crystal, space group, case, theory, lattice thermal conductivity at a crystallite size of 100 nm [W/m·K]
monoclinic CsGaV₂O₇, P2/c, 300 K, ML-r2SCAN+U, 1.27
monoclinic Bi₃CoO₇, P2₁, 300 K, ML-r2SCAN+U, 1.59
hexagonal AlSb (aluminium antimonide), P6₃mc, 300 K, ML-r2SCAN, 15.0
orthorhombic Lu₄Sn₃O₁₂, Imm2, 300 K, ML-r2SCAN, 2.38
orthorhombic Cr₂SiO₅, Pnma, 300 K, ML-r2SCAN, 11.9
tetragonal InGaNiS₄, I-42m, 300 K, ML-r2SCAN, 4.24
rhombohedral Li₃CuMo₂O₈, R3, 300 K, ML-r2SCAN+U, 1.32
triclinic CaBPO₅ (calcium borophosphate), P1, 300 K, ML-r2SCAN, 2.87
monoclinic RaNb₂O₆, C2/m, 300 K, ML-r2SCAN, 2.33
rhombohedral CdI(CO₃)₂, R-3, 300 K, ML-r2SCAN+U, 2.09
monoclinic Sr₂DyNbSe₆, Cm, 300 K, ML-r2SCAN, 0.88
Cu2CrSe3, Cc, at 300 K, ML-r2SCAN, 1.61
tetragonal CaAcAlO₄, I4mm, 300 K, ML-r2SCAN, 4.18
monoclinic Sr₂Mo₃O₈, Cm, 300 K, ML-r2SCAN+U, 4.18
monoclinic BaBi₄Ti₄O₁₅ (barium bismuth titanate), P2₁, 300 K, ML-r2SCAN, 1.23
triclinic NdAlO₃ (neodymium aluminum oxide), P-1, 300 K, ML-r2SCAN, 2.53
orthorhombic Cs₂Be₃S₄, Ibam, 300 K, ML-r2SCAN, 2.64
Cd6Ga2Te3Se3S2, I-42d, at 300 K, ML-r2SCAN+rVV10, 1.33
tetragonal TbCrSbO₆, P4₂nm, 300 K, ML-r2SCAN+U, 5.0
rhombohedral Ca₂BiNbO₆, R3, 300 K, ML-r2SCAN, 1.96
Li6MoN4, P42/nmc, at 300 K, ML-r2SCAN, 6.8
YP, P63/mmc, at 300 K, ML-r2SCAN+rVV10, 10.2
orthorhombic Bi₂Ga₃S₇, Cmc2₁, 300 K, ML-r2SCAN+rVV10, 0.70
trigonal Sc₄Ac₂O₉, P-3c1, 300 K, ML-r2SCAN, 2.55